ML estimates for known or invented materials (not first-principles results):

ML-DFT-r2SCAN predicts that Ba6Na3O (Cmc21) has a Poisson ratio of 0.294. ML-r2SCAN+rVV10 predicts that TiCl2F10 (Cmmm) has a Poisson ratio of 0.307.